Zn6Tl5RbCs6Cl24 [P-1, #2] / ML-r2SCAN + SOC / hole-band spin splitting: 0.00 meV
Pd12Sn12ZnY2 [Cmmm, #65] / ML-r2SCAN / unscreened Drude plasma energy: 3.91 eV
Hf3ZnNa2O8 [P21, #4] / ML-r2SCAN / density of states effective mass of holes: 6.5 m₀
Sr2Rh2Zn3Ga [Cm] / ML-r2SCAN / C66: 20.0 GPa